# Values estimated by a neural network

Task: estimate the ML-r2SCAN shifted to the HSE06 gap result for F6GaRb3 [I4/m, tetragonal].
Answer: ordinary refractive index at 589 nm 1.43

Q: What does ML-r2SCAN+U+rVV10 give for InFe6Sn4Cl6O14 [C2/c]?
A: The energetic preference for ferromagnetism over the lowest-lying alternative ordering is -24 meV per magnetic atom.

Task: estimate the ML-r2SCAN+rVV10 result for the Sn (100)/ZrO2 (111) (baddeleyite type) interface.
Answer: vertical distance across the interface 2.29 Å

Task: estimate the ML-r2SCAN with spin–orbit coupling result for AgBaCl3 [C2/m, monoclinic].
Answer: spin-orbit-induced spin splitting in the conduction band 0.0 meV